Task: estimate the ML-r²SCAN with HSE06 band edges result for interstitial As in HgAs2S4 in P1 (remark: further charges may be stable).
Answer: transition level ε(+1/0) measured from the VBM 1.34 eV

Task: estimate the ML-HSE06 hybrid DFT result for the point defect P_Si in orthorhombic Zn2SiO4 in Pnma, orthorhombic (remark: further charges may be stable).
Answer: transition level ε(+1/0) measured from the VBM 4.75 eV

Q: What does ML-HSE06 hybrid DFT give for the point defect W_Nb in rhombohedral NbLiO3 in R3c, rhombohedral (remark: further charges may be stable)?
A: The transition level ε(+1/0) measured from the VBM is 4.24 eV.

Q: What does ML-HSE06 hybrid DFT give for the point defect In_Cd in monoclinic ordered Mg0.5Cd0.5O in Cm, monoclinic (remark: further charges may be stable)?
A: The transition level ε(+1/0) measured from the VBM is 2.40 eV.

Task: estimate the ML-HSE06 hybrid DFT result for Ca on Ag's site in CaY3Al2AgTe7 in P21/m (remark: further charges may be stable).
Answer: transition level ε(+1/0) measured from the VBM 0.84 eV

Task: estimate the ML-r²SCAN with HSE06 band edges result for the point defect Zr_Sc in double perovskite TaScSr2O6 in P21/c, monoclinic (remark: further charges may be stable).
Answer: transition level ε(+1/0) measured from the VBM 5.00 eV

Task: estimate the ML-HSE06 hybrid DFT result for the point defect In_Cd in tetragonal CdCuAgSiSe4 in I-4, tetragonal (remark: further charges may be stable).
Answer: transition level ε(+1/0) measured from the VBM 1.33 eV

Task: estimate the ML-r²SCAN with HSE06 band edges result for the point defect Mg_Cu in monoclinic Ga2Cu2Se3S in C2, monoclinic (remark: further charges may be stable).
Answer: transition level ε(+1/0) measured from the VBM 1.54 eV